compound & method & remark & work of separation [J/m^2] \\
\hline
P6/mmm LaCu2(0001) on R-3 La4Ti3O12(0001) & ML-r2SCAN+rVV10 & this method failed a lab check & 1.6 \\
R-3m CuRhO2(10-14) on R-3m MgCN2(01-12) & ML-r2SCAN+rVV10 & this method failed a lab check & 1.1 \\
Im-3m V(110) on Pna21 MgGeN2(010) & ML-r2SCAN+rVV10 & this method failed a lab check & 3.5 \\
skutterudite IrSb$_{3}$(110) deposited on Ga$_{2}$Te$_{3}$(010) [Cc] & ML-r2SCAN+rVV10 & this method failed a lab check & 1.1 \\
orthorhombic Mo$_{2}$C(010) deposited on rhombohedral AgScO$_{2}$(01-12), coincidence cell 2 & ML-r2SCAN+rVV10 & this method failed a lab check & 2.3 \\
hexagonal YSi$_{2}$(10-11) deposited on NaCl-type TbAs(100) & ML-r2SCAN+rVV10 & this method failed a lab check & 1.0 \\
TiO$_{2}$(110) [P4$_{2}$/mnm] deposited on cubic CdSe(100) & ML-r2SCAN+rVV10 & this method failed a lab check & 0.4 \\
cubic Mo$_{3}$Ga(110) deposited on Mn5Si3-type Ti$_{5}$Si$_{3}$(10-10), coincidence cell 2 & ML-r2SCAN+rVV10 & this method failed a lab check & 5.1 \\
NaCl-type TbAs(100) deposited on cubic SrTiO$_{3}$(110) & ML-r2SCAN+rVV10 & this method failed a lab check & 1.0 \\
cubic CoSi$_{2}$(111) deposited on tetragonal PrSF(001) & ML-r2SCAN+rVV10 & this method failed a lab check & 0.9 \\
cubic Cs$_{2}$SnCl$_{6}$(111) deposited on rhombohedral RbHoS$_{2}$(0001) & ML-r2SCAN+rVV10 & this method failed a lab check & 0.4 \\
cubic In$_{2}$O$_{3}$(100) deposited on tetragonal PbTiO$_{3}$(100) & ML-r2SCAN+rVV10 & this method failed a lab check & 1.7 \\
R-3m SrNiF6(10-10) on Pbam Pb3O4(100) & ML-r2SCAN+rVV10 & this method failed a lab check & 0.7 \\
orthorhombic TiSi(210) deposited on orthorhombic perovskite NaMgF$_{3}$(101) & ML-r2SCAN+rVV10 & this method failed a lab check & 0.8 \\
monoclinic BiO$_{2}$(100) deposited on tetragonal Na$_{2}$HgO$_{2}$(001), coincidence cell 3 & ML-r2SCAN+rVV10 & this method failed a lab check & 0.5 \\
tetragonal LuVO$_{4}$(100) deposited on cubic HoTl(110), coincidence cell 4 & ML-r2SCAN+rVV10 & this method failed a lab check & 1.9 \\